Crystal & Space group & System & Method & Remark & Result \\
\hline
CrFe3Rh4 & P4/mmm & - & ML-r2SCAN meta-GGA & - & Drude plasma frequency 3.86 eV \\
tetragonal VIr$_{3}$Si$_{8}$ & P4/mmm & (112) surface & ML-r2SCAN meta-GGA & - & electron work function 4.82 eV \\
hexagonal Zn(0001) contact on tetragonal WO$_{3}$(001) & - & - & ML-r²SCAN+rVV10 with HSE06 band edges & this method failed a lab check & electron injection barrier -0.53 eV \\
crystalline NiW/amorphous Al$_{2}$O$_{3}$ & - & - & ML-r2SCAN meta-GGA & a learned potential made the glass & unrelaxed interfacial separation energy per unit area 2.51 J/m² \\